## Lu2MnVO6 (P21/c), Nb on Mn's site
ML-HSE06 results
remark: further charges may be stable
(+1/0) CTL above the VBM: 1.63 eV